{"formula": "bilayer AgBiP2Te6", "xc": "ML-r2SCAN+rVV10", "remark": "this method failed a lab check", "work of separation W_sep [J/m2]": 0.297}
{"formula": "Pd3Al(001)", "sg": "#123", "xc": "ML-RPBE", "ΔE_C (RPBE) [eV]": 2.58}